# Predictions of a model fitted to DFT for real and hypothetical materials

HfO2–Sb3W interface; ML-r2SCAN (remark: a learned potential made the glass); unrelaxed work of separation 0.3 J/m²
Pt3Ga3Ge4 (space group Im-3m); ML-r2SCAN; predicted band gap 0.0 eV
Li2ZnSn2S6 (space group Fdd2); ML-r²SCAN+rVV10; hole mass 1.6 m_e
trigonal LiPa3O2N4 (space group P-3m1); ML-r2SCAN; bulk modulus 164 GPa
amorphous Si69Y24C7 oxynitride with 72% N; ML-r²SCAN+rVV10 (remark: a learned potential made the glass); formation energy -1.7 eV/atom
In0.375Al0.625As0.5P0.5/Ge heterojunction, (110) orientation, at the in-plane lattice constant of Ge; ML-HSE06 + spin-orbit coupling (remark: this method failed a lab check); electron barrier from the first layer into the second -0.1 eV
monoclinic BaY2RhO6 (space group P21/c); ML-r2SCAN; shear modulus 48 GPa
Tm0.9Er0.1O1.5/4H-SiC interface; ML-r²SCAN with hybrid band edges (remark: a learned potential made the glass; this method failed a lab check; 4f levels left out); electron barrier -0.1 eV
1L-h-BN contacted by NbS2; ML-r²SCAN+rVV10; unrelaxed work of separation 0.3 J/m²
Pt7Cu/GaAs(100) interface; ML-r²SCAN with HSE06 band edges (remark: this method failed a lab check); electron barrier 0.7 eV
Fm-3m Pd(110) on Ia-3 Ho2O3(100); ML-r²SCAN+rVV10 (remark: this method failed a lab check); work of separation 1.8 J/m²
1L-h-BN contacted by Tl(0001); ML-r²SCAN+rVV10 with HSE06 band edges (remark: this method failed a lab check); electron barrier 2.2 eV